Estimated by a model fitted to DFT

cubic cadmium oxide (100) on cubic zinc sulfide (100); ML-predicted r²SCAN+rVV10; work of separation: 0.98 J/m²
cubic MgPd(111) on trigonal Ni2In3(01-11); ML-predicted r²SCAN+rVV10; work of separation: 2.41 J/m²
cubic beryllium telluride (110) on tetragonal copper indium sulfide (110); ML-predicted r²SCAN+rVV10; work of separation: 1.33 J/m²
cubic molybdenum(100) on orthorhombic SrSn(010); ML-predicted r²SCAN+rVV10; work of separation: 1.75 J/m²
cubic thorium mononitride (100) on triclinic CaGe2O5(10-1); ML-predicted r²SCAN+rVV10 (remark: this method failed a lab check: work of separation); work of separation: 3.17 J/m²
cubic HoTl(100) on hexagonal NbAu2(11-20); ML-predicted r²SCAN+rVV10; work of separation: 3.4 J/m²
tetragonal gadolinium vanadate (100) on rhombohedral nickel bromide (0001); ML-predicted r²SCAN+rVV10; work of separation: 0.35 J/m²
Pm-3m Ti3InN(111) on Pn-3m Cu2O(111); ML-predicted r²SCAN+rVV10 (remark: this method failed a lab check: work of separation); work of separation: 4.31 J/m²
magnesium fluoride (110) covered by lithium(110); ML-predicted r²SCAN+rVV10 (remark: this method failed a lab check: a work of adhesion's change between two substrates); work of separation: 0.81 J/m²
hexagonal Hf5Si3(0001) on cubic gallium arsenide (111)A; ML-predicted r²SCAN+rVV10 (remark: this method failed a lab check: work of separation); work of separation: 2.98 J/m²
Ni(111) on NbSi2(11−21) (C40 structure); ML-predicted r²SCAN+rVV10 (remark: this method has passed no lab check, and failed one on pairs that react); work of separation: 4.41 J/m²
hexagonal Ba4Ta2O9(0001) on rhombohedral Ba2BiSbO6(10-11); ML-predicted r²SCAN+rVV10; work of separation: 0.99 J/m²
monoclinic niobium pentoxide (100) on tetragonal Ba2ZrO4(110); ML-predicted r²SCAN+rVV10; work of separation: 1.21 J/m²
rhombohedral gallium oxide (0001) on cubic sodium telluride (111); ML-predicted r²SCAN+rVV10; work of separation: 1.45 J/m²
Cmcm CaAg(111) on P6422 TaSi2(10-11); ML-predicted r²SCAN+rVV10; work of separation: 2.01 J/m²
tetragonal dihafnium silicide (001) on cubic TmIn3(100); ML-predicted r²SCAN+rVV10; work of separation: 3.15 J/m²
cubic cobalt(111) on cubic potassium(110); ML-predicted r²SCAN+rVV10; work of separation: 1.12 J/m²
ruthenium diboride (210) covered by palladium(001); ML-predicted r²SCAN+rVV10 (remark: this method has passed no lab check, and failed one on pairs that react); work of separation: 4.01 J/m²
tetragonal NbPd3(112) on cubic platinum(111); ML-predicted r²SCAN+rVV10; work of separation: 4.9 J/m²
tetragonal diiron boride (101) on cubic thallium hexachloroplatinate (110); ML-predicted r²SCAN+rVV10 (remark: this method failed a lab check: work of separation); work of separation: 1.11 J/m²
tetragonal Hf3Si2(110) on cubic lanthanum tristannide (100); ML-predicted r²SCAN+rVV10; work of separation: 2.96 J/m²
cubic gallium nitride (110) on hexagonal SrAgP(10-10); ML-predicted r²SCAN+rVV10; work of separation: 1.09 J/m²
cubic boron nitride (100) on trigonal calcium metaantimonate (10-12); ML-predicted r²SCAN+rVV10; work of separation: 2.85 J/m²
monoclinic Pt5Se4(001) on tetragonal dihafnium silicide (211); ML-predicted r²SCAN+rVV10; work of separation: 2.63 J/m²